Estimates, from a fitted model

# ML-estimated energy of formation [eV per atom]; ML-estimated atomic volume [Å³/atom]
Pu₂Fe₁₇: -0.01 13.3
Nd₆UO₁₂: -3.7 15.8
strontium plutonate: -3.4 15.5
Pu₂Ir₁₇: -0.22 15.4
Y₂.₈₆Th₀.₁₄Fe₅O₁₂: -2.6 11.9
PuSc₂ (No. 194): -0.14 25
UV8PdRu: -0.17 14.8
CaPuO₃: -3.5 14.3
U₂MnGe₃: -0.47 19.2
Y₂.₉₉Th₀.₀₁Fe₅O₁₂ (No. 230): -2.6 11.8
LaUTe: -1.0 30
OsNp₄ (No. 5): -0.09 21
Gd₃Po: -0.8 30
Y₂.₉₈Th₀.₀₂Fe₅O₁₂ (No. 230): -2.6 11.9